Within ML-r2SCAN+D3, a-Ge–Sb–Se–S (6 at.% Ge, 17 at.% Sb, 64 at.% Se and 13 at.% S) (remark: a learned potential made the glass) is found to have an estimated Eg excluding tail states of 1.33 eV.
amorphous Se59Ta30Y11 oxide was studied in ML-HSE06 hybrid DFT (remark: a learned potential made the glass), where its estimated gap with tail states equals 4.37 eV.